Machine-learning estimates, not calculations

According to ML-estimated r2SCAN+rVV10, an AlB2-type YSi2(11-20)/trigonal Ti2O(01-11) junction has an ideal work of separation of 2.08 J/m^2.

According to ML-estimated r2SCAN+rVV10, a hexagonal ScTe(10-10)/hexagonal MgB2(10-11) junction has an ideal work of separation of 1.02 J/m^2.